Surrogate-model predictions for known or invented materials (not calculations):

We ran ML-r²SCAN on RbTaB2O6 in Pmn21 and found that its formation enthalpy is -2.77 eV atom⁻¹.
When PdCu2Ag in Cmmm is calculated with ML-r²SCAN, the formation enthalpy is -0.03 eV atom⁻¹.
We ran ML-r2SCAN+rVV10 on Ba₅Sr₅Tl₈ in Pmmm, no. 47 and found that its formation enthalpy is -0.49 eV atom⁻¹.
When Zn₄In₂Ga₅ in C2/m, no. 12 is calculated with ML-r²SCAN, the formation enthalpy is 0.08 eV atom⁻¹.
We ran ML-r2SCANh on Zn₁₆RuGe₁₅N₃₂ in P1, no. 1 and found that its formation enthalpy is -0.27 eV atom⁻¹.
We ran ML-r²SCAN on Ba₂PuHfN₄ in P4mm, no. 99 and found that its formation enthalpy is -1.40 eV atom⁻¹.
We ran ML-r²SCAN on ZrTi₄Ir in C2/m, no. 12 and found that its formation enthalpy is -0.38 eV atom⁻¹.
When MoRe₂B in Cmcm, no. 63 is calculated with ML-r²SCAN, the formation enthalpy is -0.24 eV atom⁻¹.
We ran ML-MS2 on Bi₂₄V₂O₄₁ in P222, no. 16 and found that its formation enthalpy is -1.37 eV atom⁻¹.
We ran ML-r²SCAN on K4Cu3MnH12 in Im-3m and found that its formation enthalpy is -0.15 eV atom⁻¹.
We ran ML-r2SCAN+rVV10 on Na₅Zn₉Sn₁₁BiP₁₂ in C2, no. 5 and found that its formation enthalpy is -0.23 eV atom⁻¹.
We ran ML-r²SCAN on Ra8SrHgO10 in I4/m and found that its formation enthalpy is -2.38 eV atom⁻¹.
When SrLaAgTe₃ in Pnma, no. 62 is calculated with ML-r2SCAN+rVV10, the formation enthalpy is -1.49 eV atom⁻¹.
We ran ML-r2SCAN+U on ZnCaCoO₄ in P2₁/m, no. 11 and found that its formation enthalpy is -1.79 eV atom⁻¹.
We ran ML-r²SCAN on Hf₅MgZr₂ZnAu in P4/mmm, no. 123 and found that its formation enthalpy is -0.15 eV atom⁻¹.
We ran ML-r²SCAN on BaCaTiO₄ in P2₁/c, no. 14 and found that its formation enthalpy is -3.30 eV atom⁻¹.